compound & theory & remark & static relative permittivity ε$_{r}$ \\
\hline
a-Si$_{0.385}$C$_{0.615}$:H (22 at.% H, density 2.415 g/cm³) & ML-r2SCAN & a learned potential made the glass & 8.8 \\